ML estimates for real and hypothetical materials

ML-HSE06 run on monoclinic VNaCs2S4 in P2_1/m, #11, (10-1) surface, from the bulk band edges finished: ionization potential (IP) = 4.93 eV
ML-HSE06 run on orthorhombic Sr2Si in Pnma, #62, (001) surface, from the bulk band edges finished: ionization potential (IP) = 2.52 eV
ML-r2SCAN+rVV10 run on monoclinic NiH6I2 in C2/m, #12, (20-1) surface, from the bulk band edges finished: ionization potential (IP) = 5.72 eV
ML-HSE06 run on cubic ZnMgGe2F12 in P2_13, #198, (100) surface, from the bulk band edges finished: ionization potential (IP) = 12.06 eV
ML-r2SCAN run on monoclinic InScBa2Se5 in C2/m, #12, (101) surface, from the bulk band edges finished: ionization potential (IP) = 5.15 eV
ML-HSE06 run on Sr2AlSbO6 in Fm-3m, (100) surface, from the bulk band edges finished: ionization potential (IP) = 5.74 eV
ML-r2SCAN+rVV10 run on RbBiSe2 in R-3m, (0001) surface, from the bulk band edges finished: ionization potential (IP) = 2.26 eV
ML-HSE06 run on Cu3Ge2Nb2O12 in Pn-3, (310) surface, from the bulk band edges finished: ionization potential (IP) = 8.10 eV
ML-r2SCAN+U run on orthorhombic Mo3SrBa4O12 in Immm, #71, (013) surface, from the bulk band edges finished: ionization potential (IP) = 3.30 eV
ML-r2SCAN+rVV10 run on Na2CaTaAs3 in C2221, (011) surface, from the bulk band edges finished: ionization potential (IP) = 3.77 eV
ML-r2SCAN run on triclinic C6H4BaN2O5 in P-1, #2, (010) surface, from the bulk band edges finished: ionization potential (IP) = 6.21 eV
ML-r2SCAN+rVV10 run on rhombohedral VSb2Te4 in R-3m, #166, (0001) surface, from the bulk band edges finished: ionization potential (IP) = 4.51 eV
ML-r2SCAN run on monoclinic AlBaF5 in C2/c, #15, (71-1) surface, from the bulk band edges finished: ionization potential (IP) = 8.98 eV
ML-r2SCAN run on CaPd2O5 in P-1, (010) surface, from the bulk band edges finished: ionization potential (IP) = 6.06 eV
ML-r2SCAN run on orthorhombic Ca2MgO3 in Imm2, #44, (013) surface, from the bulk band edges finished: ionization potential (IP) = 4.35 eV
ML-r2SCAN run on trigonal ZrBi2O6 in P312, #149, (11-22) surface, from the bulk band edges finished: ionization potential (IP) = 6.12 eV